Surrogate-model predictions

According to ML-HSE06, Sc substituting for Hf paired with a N atom at an interstitial site in ferroelectric orthorhombic HfO2 (remark: shallow levels aren't counted) has a transition level above valence band (+2/+1) of 1.51 eV.

At the ML-HSE06 level, Y at a Be site beside a W_Be substitution in wurtzite BeO (P63mc) shows a binding energy with the Fermi level at mid-gap of -0.39 eV.

At the estimated HSE06 level, Na substituting for Al and a single Mg atom replacing Al on neighbouring sites in 2H-AlN (remark: shallow levels aren't counted) shows a thermodynamic -2/-3 level above the valence band of 2.58 eV.

According to ML-predicted HSE06, the Ba-on-Si substitution next to substitutional B on the Si site in quartz (SiO2) (P3221) has a binding energy of the pair in charge state -1 of 1.97 eV.

According to surrogate r2SCAN, Ba_int in charge state +2 in hexagonal La2O3 has a migration enthalpy of 1.33 eV.

At the estimated HSE06 level, interstitial Be next to interstitial Se in 2H-WSe2 shows a neutral-state association energy of 0.53 eV.

At the estimated HSE06 level, a nearest-neighbor pair of a missing Zr atom and Al in place of one Zr atom in monoclinic ZrO2 (P21/c) (remark: shallow levels aren't counted) shows a 0/-1 thermodynamic level (from VBM) of 1.21 eV.

According to ML-HSE06, diffusing S interstitials, q = +1 in SiGe (ordered zinc-blende) has a diffusion barrier of 1.44 eV.